# Estimates from a network trained on simulations for possibly hypothetical materials

ZnTe (110) on a ZrSi2 (021) substrate, lattice match 4
functional: ML-r2SCAN+rVV10
remark: this method failed a lab check
work of separation: 0.90 J m-2

P6/mmm LaCu2(10-11) on I4/mmm TiH2(101)
functional: ML-r2SCAN+rVV10
remark: this method failed a lab check
work of separation: 1.95 J m-2

Ag (100) on a cubic GaN (100) substrate, lattice match 2
functional: ML-r2SCAN+rVV10
remark: this method failed a lab check
work of separation: 2.25 J m-2

BaF2 (110) on a Zn3Mo2O9 (10-2) substrate
functional: ML-r2SCAN+rVV10
remark: this method failed a lab check
work of separation: 0.62 J m-2

Pnma GeS(100) on R-3m RbHoSe2(0001)
functional: ML-r2SCAN+rVV10
remark: this method failed a lab check
work of separation: 0.23 J m-2

BaF2 (110) on a SrGd2O4 (100) substrate
functional: ML-r2SCAN+rVV10
remark: this method failed a lab check
work of separation: 0.84 J m-2

CoSi2 (111) on an Y2BiO2 (103) substrate
functional: ML-r2SCAN+rVV10
remark: this method failed a lab check
work of separation: 1.55 J m-2

Pb2O3 (100) on a β-W (110) substrate
functional: ML-r2SCAN+rVV10
remark: this method failed a lab check
work of separation: 3.90 J m-2

AgLaOS (001) on a monoclinic Al2O3 (100) substrate
functional: ML-r2SCAN+rVV10
remark: this method failed a lab check
work of separation: 0.62 J m-2

MgBe2N2 (10-11) on a Zn2SnO4 (001) [spinel (100)] substrate
functional: ML-r2SCAN+rVV10
remark: this method failed a lab check
work of separation: 1.73 J m-2

YSe (100) on a Hf2Si (211) substrate
functional: ML-r2SCAN+rVV10
remark: this method failed a lab check
work of separation: 1.76 J m-2

CaSe (100) on a ZnO (11-20) substrate
functional: ML-r2SCAN+rVV10
remark: this method failed a lab check
work of separation: 1.06 J m-2

ZrW2 (100) on a Ti3SiC2 (0001) substrate
functional: ML-r2SCAN+rVV10
remark: this method failed a lab check
work of separation: 5.05 J m-2

FeNi3 (100) on a cubic GaN (100) substrate
functional: ML-r2SCAN+rVV10
remark: this method failed a lab check
work of separation: 4.38 J m-2

NaMgAs (001) on a tetragonal PbTiO3 (100) substrate
functional: ML-r2SCAN+rVV10
remark: this method failed a lab check
work of separation: 1.04 J m-2

P6222 TaGe2(0001) on P42/nmc ZrO2(001)
functional: ML-r2SCAN+rVV10
remark: this method failed a lab check
work of separation: 1.48 J m-2